Predictions of a model fitted to DFT for possibly hypothetical materials (not simulated directly):

With ML-r2SCAN+rVV10 with HSE06 band edges, we obtain for a cubic MgPd(110) contact on hexagonal SrP(10-10) (remark: this method failed a lab check) an electron barrier of 0.4 eV. With ML-r2SCAN+rVV10 with HSE06 band edges, we obtain for a tetragonal ZrH2(101) contact on tetragonal MgF2(100) (remark: this method failed a lab check) an electron barrier of 2.3 eV. Calculations on P63/mmc V2AlC(0001) on P-4m2 AlGaAs2(112) [zincblende (110)] with ML-r2SCAN+rVV10 with HSE06 band edges (remark: this method failed a lab check) yield an electron barrier of 0.6 eV. Calculations on a hexagonal Zr(0001) contact on zinc-blende BeTe(100) with ML-r2SCAN+rVV10 with HSE06 band edges (remark: this method failed a lab check) yield an electron barrier of 1.4 eV. Calculations on a rhombohedral As(0001) contact on cubic BaSnO3(100) with ML-r2SCAN+rVV10 with HSE06 band edges (remark: this method failed a lab check) yield an electron barrier of 0.3 eV. Calculations on an ε-Cu15Si4(110) contact on cubic SrTiO3(110) with ML-r2SCAN+rVV10 with HSE06 band edges (remark: this method failed a lab check) yield an electron barrier of 0.2 eV. With ML-r2SCAN+rVV10 with HSE06 band edges, we obtain for P63/mmc Zr(0001) on R-3m RbLaO2(0001) (remark: this method failed a lab check) an electron barrier of 4.2 eV. With ML-r2SCAN+rVV10 with HSE06 band edges, we obtain for a fcc Pd(100) contact on orthorhombic ZnSb(001) (remark: this method failed a lab check) an electron barrier of 0.6 eV. Calculations on Im-3m Nb(100) on P-4m2 Si3Ge(210) [diamond structure (310)] with ML-r2SCAN+rVV10 with HSE06 band edges (remark: this method failed a lab check) yield an electron barrier of 0.4 eV. Calculations on a L12 CuAu3(100) contact on cubic CdCl2(111) with ML-r2SCAN+rVV10 with HSE06 band edges (remark: this method failed a lab check) yield an electron barrier of 0.9 eV. With ML-r2SCAN+rVV10 with HSE06 band edges, we obtain for a cubic Co2MnSi(110) contact on rhombohedral Bi2Te2Se(0001) (remark: this method failed a lab check) an electron barrier of -0.8 eV. With ML-r2SCAN+rVV10 with HSE06 band edges, we obtain for a hexagonal Ho(10-10) contact on cubic ZnS(110) (remark: this method failed a lab check; 4f levels left out) an electron barrier of 1.1 eV. Calculations on Pm-3m NiAl(110) on Fm-3m GeTe(100) with ML-r2SCAN+rVV10 with HSE06 band edges (remark: this method failed a lab check) yield an electron barrier of 0.4 eV. Calculations on P63/mmc Sr(10-11) on R-3m Ge4As2Te7(0001) with ML-r2SCAN+rVV10 with HSE06 band edges (remark: this method failed a lab check) yield an electron barrier of 0.0 eV. With ML-r2SCAN+rVV10 with HSE06 band edges, we obtain for a cubic ScAl3(100) contact on orthorhombic SnS(100) (remark: this method failed a lab check) an electron barrier of 0.3 eV. With ML-r2SCAN+rVV10 with HSE06 band edges, we obtain for Pm-3m TbHg(110) on P63/mmc MoSe2(0001) (remark: this method failed a lab check; 4f levels left out) an electron barrier of 0.4 eV. With ML-r2SCAN+rVV10 with HSE06 band edges, we obtain for a MoSi2-type TaNi2(112) contact on rhombohedral RbSmSe2(10-11) (remark: this method failed a lab check; 4f levels left out) an electron barrier of 0.6 eV. With ML-r2SCAN+rVV10 with HSE06 band edges, we obtain for a monoclinic MoO2(10-1) contact on defect chalcopyrite ZnIn2Te4(100) (remark: this method failed a lab check) an electron barrier of 0.8 eV. Calculations on Pm-3m AuZn(110) on P63/mmc MoTe2(0001) with ML-r2SCAN+rVV10 with HSE06 band edges (remark: this method failed a lab check) yield an electron barrier of 0.4 eV. Calculations on a bcc Cs(110) contact on orthorhombic TlF(100) with ML-r2SCAN+rVV10 with HSE06 band edges (remark: this method failed a lab check) yield an electron barrier of 0.0 eV. With ML-r2SCAN+rVV10 with HSE06 band edges, we obtain for an orthorhombic LaRh(111) contact on monoclinic BiVO4(11-1), coincidence cell 4 (remark: this method failed a lab check) an electron barrier of 0.2 eV. With ML-r2SCAN+rVV10 with HSE06 band edges, we obtain for I4/mmm TiAl3(001) on Fm-3m SrTe(100) (remark: this method failed a lab check) an electron barrier of 0.4 eV. With ML-r2SCAN+rVV10 with HSE06 band edges, we obtain for a trigonal Ti2O(01-11) contact on tetragonal LaOF(001) (remark: this method failed a lab check) an electron barrier of 2.3 eV. Calculations on a cubic YPt3(100) contact on trigonal Nd2O2Se(01-11) with ML-r2SCAN+rVV10 with HSE06 band edges (remark: this method failed a lab check; 4f levels left out) yield an electron barrier of 1.5 eV. With ML-r2SCAN+rVV10 with HSE06 band edges, we obtain for a hexagonal Mo2GaC(0001) contact on cubic Hg3S2Cl2(100) (remark: this method failed a lab check) an electron barrier of 0.7 eV. With ML-r2SCAN+rVV10 with HSE06 band edges, we obtain for a hexagonal HfB2(10-11) contact on orthorhombic LaGaO3(110) (remark: this method failed a lab check) an electron barrier of 1.9 eV. With ML-r2SCAN+rVV10 with HSE06 band edges, we obtain for Ccce AuSn4(010) on Fm-3m CaS(100) (remark: this method failed a lab check) an electron barrier of 1.4 eV. Calculations on P63/mmc Mo2GaC(0001) on P-421m BaTe3(001) with ML-r2SCAN+rVV10 with HSE06 band edges (remark: this method failed a lab check) yield an electron barrier of 0.4 eV. With ML-r2SCAN+rVV10 with HSE06 band edges, we obtain for I4/mcm Nb5Si3(110) on C2221 BaNb2O6(010) (remark: this method failed a lab check) an electron barrier of 0.2 eV. Calculations on a bcc Na(100) contact on brownmillerite Ba2In2O5(100) with ML-r2SCAN+rVV10 with HSE06 band edges (remark: this method failed a lab check) yield an electron barrier of 0.3 eV. Calculations on a tetragonal TiH2(101) contact on rhombohedral PrAlO3(10-11), coincidence cell 2 with ML-r2SCAN+rVV10 with HSE06 band edges (remark: this method failed a lab check; 4f levels left out) yield an electron barrier of 1.2 eV. With ML-r2SCAN+rVV10 with HSE06 band edges, we obtain for P4/mmm CoPt(100) on P42/mnm TiO2(100) (remark: this method failed a lab check) an electron barrier of 0.5 eV.